Surrogate-model predictions

| crystal | functional | remark | work of separation [J/m²] |
|---|---|---|---|
| film of LaMg<sub>3</sub>(110) on InNbO<sub>4</sub>(110) | surrogate r²SCAN+rVV10 | this method failed a lab check: work of separation | 2.7 |
| film of MoP<sub>2</sub>(111) on IrO<sub>2</sub>(101) | surrogate r²SCAN+rVV10 | - | 2.8 |
| Pm-3m FeNi3(100) on P-3m1 Ti2O(0001) | surrogate r²SCAN+rVV10 | - | 6.3 |
| film of MgPd(100) on Sr(10-10) | surrogate r²SCAN+rVV10 | - | 2.3 |
| film of TaSb<sub>2</sub>(001) on Cs<sub>2</sub>S(101) | surrogate r²SCAN+rVV10 | this method failed a lab check: work of separation | 0.6 |
| film of Cu<sub>3</sub>Sn(001) on LaInO<sub>3</sub>(100) | surrogate r²SCAN+rVV10 | this method failed a lab check: work of separation | 1.2 |
| film of ThTe(111) on TiAl(110) | surrogate r²SCAN+rVV10 | - | 2 |
| film of Hf<sub>5</sub>Si<sub>3</sub>(10-10) on CoGe<sub>2</sub>(201) | surrogate r²SCAN+rVV10 | - | 3.7 |
| film of Pd<sub>3</sub>B(001) on Bi<sub>3</sub>Se<sub>4</sub>(0001) | surrogate r²SCAN+rVV10 | - | 1.2 |
| film of Cu<sub>2</sub>SnS<sub>3</sub>(010) on La<sub>2</sub>Zr<sub>2</sub>O<sub>7</sub>(110) | surrogate r²SCAN+rVV10 | - | 1 |
| film of Sb<sub>2</sub>Te<sub>3</sub>(0001) on Mg<sub>2</sub>Si(111) | surrogate r²SCAN+rVV10 | - | 0.7 |
| film of β-Co(111) on TmIn<sub>3</sub>(100) | surrogate r²SCAN+rVV10 | - | 2.7 |
| B-terminated ZrB<sub>2</sub>(0001) (aluminium diboride structure) with a Mg(0001) overlayer | surrogate r²SCAN+rVV10 | this method has passed no lab check, and failed one on pairs that react | 4 |
| film of ferroelectric orthorhombic HfO<sub>2</sub>(100) on Ca<sub>2</sub>Ge(001) | surrogate r²SCAN+rVV10 | - | 1.3 |
| V-terminated VB<sub>2</sub>(0001) (aluminium diboride structure) with a Pb(001) overlayer | surrogate r²SCAN+rVV10 | this method has passed no lab check, and failed one on pairs that react | 2.7 |
| Cmcm ScGe2(021) on P-4m2 InGaP2(112) [zincblende (110)] | surrogate r²SCAN+rVV10 | this method failed a lab check: work of separation | 1.1 |
| film of SrTe(100) on MgTa<sub>2</sub>O<sub>6</sub>(100) | surrogate r²SCAN+rVV10 | - | 0.8 |
| film of Zn<sub>3</sub>P<sub>2</sub>(001) on Bi<sub>2</sub>OS<sub>2</sub>(001) | surrogate r²SCAN+rVV10 | - | 0.7 |
| R-3m KYS2(0001) on Fd-3m Ge(100) | surrogate r²SCAN+rVV10 | - | 0.3 |
| film of LaZn(100) on ScN(100) | surrogate r²SCAN+rVV10 | this method failed a lab check: work of separation | 1.4 |
| Pm-3m ScPd3(110) on Ibam SiS2(010) | surrogate r²SCAN+rVV10 | this method failed a lab check: work of separation | 1.2 |
| film of ThIr<sub>5</sub>(10-10) on Cr<sub>2</sub>AlC(0001) | surrogate r²SCAN+rVV10 | - | 5.1 |
| film of SrTl(111) on Mo<sub>3</sub>Te<sub>4</sub>(10-11) | surrogate r²SCAN+rVV10 | - | 1.5 |
| film of BaNbO<sub>3</sub>(110) on VB(111) | surrogate r²SCAN+rVV10 | - | 1.9 |
| film of SrMg(110) on IrAs<sub>3</sub>(110) | surrogate r²SCAN+rVV10 | this method failed a lab check: work of separation | 2.5 |
| YTaO<sub>4</sub>(−111) (M′-fergusonite structure) with a TiAl(101) overlayer | surrogate r²SCAN+rVV10 | this method failed a lab check: a work of adhesion's change between two substrates | 1.5 |
| WO<sub>3</sub>(−101) (monoclinic tungsten trioxide structure) with a Ta(110) overlayer | surrogate r²SCAN+rVV10 | this method failed a lab check: a work of adhesion's change between two substrates | 1.9 |
| Mo-terminated MoB<sub>2</sub>(0001) (rhombohedral MoB<sub>2</sub> structure) with a CuAu(101) overlayer | surrogate r²SCAN+rVV10 | this method has passed no lab check, and failed one on pairs that react | 3.7 |
| film of Ra(110) on LaGa<sub>2</sub>(10-11) | surrogate r²SCAN+rVV10 | - | 1.2 |
| film of Pd<sub>7</sub>Se<sub>4</sub>(010) on Ba<sub>2</sub>ZnBi<sub>2</sub>(110) | surrogate r²SCAN+rVV10 | this method failed a lab check: work of separation | 1.6 |
| film of ZrW<sub>2</sub>(111) on TlCl(110) | surrogate r²SCAN+rVV10 | this method failed a lab check: work of separation | 1.6 |
| Pm-3m HoHg(110) on Pnma Sr3GeO(100) | surrogate r²SCAN+rVV10 | this method failed a lab check: work of separation | 1.3 |